Estimated by a model fitted to DFT

| Formula | Functional | Remark | Ideal work of separation [J/m^2] |
|---|---|---|---|
| Al(111) on Si-ended Ti3SiC2(0001) (312 MAX structure) | ML-estimated r²SCAN+rVV10 | this method has passed no lab check, and failed one on pairs that react | 2.3 |
| cubic La(100) with a VRh3(100) overlayer | ML-estimated r²SCAN+rVV10 | - | 3.8 |
| BaMg2Sb2(10-11) with a TlAgTe(001) overlayer | ML-estimated r²SCAN+rVV10 | - | 0.7 |
| Ti6Ge5(011) with a Fe(110) overlayer | ML-estimated r²SCAN+rVV10 | - | 4 |